Surrogate-model predictions for materials that may not exist.

Calculations on the (100) surface of PdBiGe [P1] with an ML model of the study of adsorption in HSE06 (starting from r2SCAN's structures) yield an adsorption energy of H by HSE06 of 0.15 eV.
With ML-r²SCAN, we obtain for monoclinic AlMg9Ge3H3N10 [No. 12] a predicted band gap of 2.80 eV.
With ML-r2SCAN+rVV10 with HSE06 band edges, we obtain for Pa-3 PtAs2(100) on Pbca HfO2(010) a valence offset (film less substrate) of 3.67 eV.
Calculations on amorphous Si34Se66 with an ML model of a learned potential yield a density of 3.00 g/cm³.